Estimates, from a fitted model

Columns: ML-estimated C11 [GPa]; ML-estimated Debye temperature [K]; ML-estimated thermal conductivity [W/(m K)]; ML-estimated bulk modulus [GPa]
cubic Rb₂SeBr₆ [Fm-3m] 22.1 138 0.57 16.1
Cu(HS)₂ 51 289 3.5 30.9
FeCO₂.₇₅S₀.₂₅ 181 458 3.3 100
Mg2.8902Sb0.059Al0.9088Be0.142 78 387 37 46.8
Fe-Ni compound Fe₀.₀₄Ni₀.₉₆ 256 466 120 192
B₂Pd 327 489 45 225
Mg0.6OZn0.4 [P63mc] 254 606 10 140
Ca7Co4B13 228 598 10 110